Throughout this document, values are a machine-learned model's estimates of what the named functional would produce, not calculations or measurements. Some random noise has been added.

When the first-neighbour pair formed by one Li atom in an interstitial position and substitutional C on the Si site in SiGe (F-43m) is treated with surrogate HSE06, the pair stabilization energy (energy saved by combining two neutral defects into a neutral complex) is 0.34 eV.
Q: What is the surrogate HSE06 pair dissociation energy (energy needed to split the neutral pair into isolated neutral defects) for the nearest-neighbour pair of the O interstitial and a substitutional Sb atom in germanium? A: 0.6 eV.
If you need the total binding energy (fully separated minus clustered, neutral charge states throughout) for a dopant-vacancy complex of composition C3BV in Si (Fd-3m), surrogate HSE06 gives 2.06 eV.
What does surrogate HSE06 give for the pair binding energy (neutral charge states, negative if unbound) of an interstitial vanadium atom and Al substituting for Si on neighbouring sites in SiGe (F-43m)? 1.7 eV.
With the surrogate HSE06 functional, the pairing energy (isolated neutral defects minus neutral pair, positive if bound) for a complex of N at an interstitial site and a substitutional F atom at nearest-neighbour separation in germanium works out to about 2.95 eV.
According to surrogate HSE06, the pairing energy (isolated neutral defects minus neutral pair, positive if bound) for a single Zr interstitial in the first coordination shell of the Be-on-Si substitution in SiGe, ordered as zinc blende (the real alloy is random) equals about 2.38 eV.
The predicted neutral-interstitial binding energy for a single Al interstitial held at the vacancy-centred P3V cluster in germanium, using surrogate HSE06, is about 4.86 eV.
For a substitutional Mo atom and a substitutional Ti atom side by side in silicon (remark: all defects neutral), the defect-pair binding energy expected from surrogate HSE06 is 1.9 eV.
For the Bi2V cluster in Si (Fd-3m) after capturing interstitial Zr, surrogate HSE06 gives the interstitial detachment energy (cost of moving the added interstitial far from the cluster, all species neutral) as 2.0 eV.
The surrogate HSE06 functional places the pairwise binding energy for Ni at an interstitial site directly beside Cd at a site normally held by Si in silicon (remark: all defects neutral) at about 1.65 eV.
Surrogate HSE06 | an extra F atom between lattice sites adjacent to Zr at an interstitial site in SiGe | complex binding energy (sum of the two neutral formation energies minus that of the neutral pair) | 1.59 eV
The surrogate HSE06 result for the stepwise interstitial binding energy of the F interstitial held at the In2V complex in silicon (remark: all defects neutral) is 2.41 eV.
